A fitted model's guesses for possibly hypothetical materials:

a (1 1 2)-oriented Sn3Ge surface (P-4m2, no. 115) was studied in ML-r2SCAN, where its surface energy equals 0.71 J/m2.
Al9Ni3Sr2 (C2/c, no. 15) was studied in ML-r2SCAN, where its energy of formation equals -0.41 eV/atom.
Within ML-PBEsol + spin-orbit coupling, bcc Cr is found to have a phonon-limited resistivity at 300 K of 14.0 μΩ cm.
LiBMnO4 (P4/nmm, no. 129) was studied in ML-r2SCAN+U, where its energy of formation equals -2.20 eV/atom.
Within ML-r2SCAN, Ti3TlPd2Pt11 (Immm) is found to have an estimated band gap of 0.00 eV.
rhodium in aluminum at 750 K was studied in ML-r2SCAN, where its free energy of segregation to grain boundaries equals -0.51 eV.
Within ML-PBEsol, FeSc2Y (P21/m, no. 11) is found to have a phonon-limited resistivity at 300 K of 134 μΩ cm.
a (11-20)-oriented SrCN2 surface (R-3c, no. 167) (from the bulk band edges) was studied in ML-r2SCAN, where its ionization energy equals 4.50 eV.
Within ML-r2SCAN+rVV10, a-Y0.9Lu0.1O0.93N0.38 (remark: a learned potential made the glass) is found to have a Young's modulus of 105 GPa.
KAlSe2O6 (R-3, no. 148) was studied in ML-r2SCAN, where its hole mass equals 4.2 m_e.
Within ML-r2SCAN+U, Cu2TiSe6 (C2/m) is found to have a shear modulus of 16.1 GPa.
Within ML-r2SCAN with HSE06's shift, amorphous Ta41Ni33K26 oxide (remark: a learned potential made the glass; this method failed a lab check) is found to have an estimated Tauc gap of 4.60 eV.
F-43m GaP(110) covered by P42/mnm RuO2(110) was studied in ML-r2SCAN+rVV10 (remark: this method failed a lab check), where its work of separation equals 1.57 J/m².
Si11Ge2C13 (P3m1) was studied in ML-HSE06, where its estimated band gap equals 2.65 eV.
Within an ML model of the study of adsorption in HSE06+D4 (starting from r2SCAN's structures), a (1 0 1)-oriented Ni6Co11Hf surface (Pmm2, no. 25) is found to have an adsorption energy of CO by HSE06+D4 of -2.13 eV.
Al4CuNa3O8 (P1, no. 1) was studied in ML-HSE06, where its estimated band gap equals 3.09 eV.